Output of a DFT surrogate.

compound & symmetry & theory & unscreened free-carrier plasma energy ħω_p [eV] \\
\hline
tetragonal AlN$_6$Zn & I4/mmm & ML-r2SCAN & 3.07 \\
orthorhombic AlGe$_3$O & Cmcm & ML-r2SCAN & 3.49 \\
tetragonal Co$_4$Nb$_5$W & P4/mmm & ML-r2SCAN & 4.21 \\
rhombohedral GeP$_{15}$Pd$_{48}$ & R3 & ML-r2SCAN & 2.45 \\
orthorhombic Co$_3$Fe$_2$Ir$_2$Zn$_{11}$ & Cmcm & ML-r2SCAN & 3.26 \\
orthorhombic CuMoPt$_{14}$ & Fmm2 & ML-r2SCAN & 4.06 \\
rhombohedral Be$_2$Cu$_6$Rh$_2$ThY & R$\bar{3}$ & ML-r2SCAN & 3.76 \\
trigonal Ga$_4$La$_2$Nb$_4$Ni$_2$Pt$_3$ & P3m1 & ML-r2SCAN & 1.86 \\
Ca2InBiAs & P21/m & ML-r2SCAN+rVV10 & 3.47 \\
tetragonal GeMn$_2$W & I4/mmm & ML-r2SCAN & 3.46 \\
tetragonal MnRu$_2$Sn & P4/mmm & ML-r2SCAN & 3.94 \\
tetragonal Cu$_3$P$_6$Pb$_6$Ta$_3$Y$_{10}$ & P4/nmm & ML-r2SCAN & 2.58 \\
monoclinic Ce$_2$CuS$_4$Y & P2/m & ML-r2SCAN & 2.16 \\
PuCo2Ge2 & Pmmm & ML-r2SCAN & 2.66 \\
trigonal AlCa$_6$Mg$_6$Sr$_2$ & P$\bar{3}$m1 & ML-r2SCAN & 3.18 \\
PdSi9Ge2 & P4/mmm & ML-r2SCAN & 2.55 \\